Estimated by a model fitted to DFT

P63/mmc MnAs(10-10) on Fm-3m LiBr(100) by ML-estimated r²SCAN+rVV10 (remark: this method failed a lab check: work of separation) => work of separation W_sep 0.37 J/m²
Cm ScAl3N4(010) [wurtzite (11-20)] on P63/mmc MgMoN2(0001) by ML-estimated r²SCAN+rVV10 => work of separation W_sep 2.24 J/m²
monoclinic TaON (100)/rhombohedral GaF₃ (011̄2) stack by ML-estimated r²SCAN+rVV10 => work of separation W_sep 1.72 J/m²
monoclinic NbTe₂ (201̄)/fcc Cu (100) stack by ML-estimated r²SCAN+rVV10 => work of separation W_sep 1.34 J/m²
tetragonal CdSnP₂ (110)/tetragonal ZnGeAs₂ (110) stack by ML-estimated r²SCAN+rVV10 => work of separation W_sep 1.64 J/m²
bcc Ta (110)/orthorhombic La₂TiO₅ (100) stack by ML-estimated r²SCAN+rVV10 (remark: this method failed a lab check: work of separation) => work of separation W_sep 2.02 J/m²
P4/mmm CoPt(101) on R-3m BaGeF6(11-20) by ML-estimated r²SCAN+rVV10 (remark: this method failed a lab check: work of separation) => work of separation W_sep 0.37 J/m²
cubic LaB₆ (111)/hexagonal Be (0001) stack by ML-estimated r²SCAN+rVV10 => work of separation W_sep 2.25 J/m²
orthorhombic Ba₂PdF₆ (100)/cubic TbNiSb (100) stack by ML-estimated r²SCAN+rVV10 => work of separation W_sep 1.67 J/m²
cubic Cu₃NbS₄ (100)/cubic ZnS (100) stack by ML-estimated r²SCAN+rVV10 => work of separation W_sep 0.94 J/m²
I-42m Ag2ZnSnS4(001) on I4/mmm Na2HgO2(001) by ML-estimated r²SCAN+rVV10 => work of separation W_sep 0.54 J/m²
fcc Co (110)/InSe (0001) (P6₃/mmc) stack by ML-estimated r²SCAN+rVV10 (remark: this method failed a lab check: work of separation) => work of separation W_sep 1.26 J/m²